Estimates for ideal, clean interfaces

- Pbam Y4C5(110) on I4/mmm OsAl2(001): surrogate r2SCAN+rVV10 (remark: this method failed a lab check: work of separation) ideal work of separation (W_sep) 2.22 J m⁻²